Estimates, from a fitted model

ML-estimated bulk modulus [GPa]:
SrAl0.47Ni4.53: 116
Ta2TiSi2Se7: 60
KSr3Mn3H28: 28.6
HfSe: 141
Ag0.97Zn0.03: 104
Ce0.99Y0.01: 19.6
Ca0.4Mg0.6SO4 [Pnma]: 60
KZr2ReO8: 95
Na6Zr2O7: 69
Ga0.06Gd0.94: 38.7
Hf2Ni2SbF15: 32.9
Eu0.5Ba0.5Te: 34.2
CdSb2Se4: 31.9
Al2.01SiCl0.43O5.04F0.96: 147
Dy2Hf4O11: 172
SrGeRh: 45.3
K2Ca2Mg2C5O15: 72
Ge3Ru: 134
SnLa4O7: 100
Mg0.4802Mn0.0098Fe0.483Ti0.027O: 157
Te3P4: 19.6
Mo3Sb5.77C1.23: 116
PtH: 215
As2Sn3S8: 22.1
Ca0.081Mg0.069Al1.9V2.925Si2.7Ge0.3S12: 65
Bi0.05Sn0.95Cl2: 25.4
Fe5B2.81P0.19 [I4/mcm]: 222
Cu2.25Zn0.75Br0.98O0.05: 42.2
La3PO7: 116
LuInAg2: 86
Ni0.22Mg0.78O: 163
PbS2: 56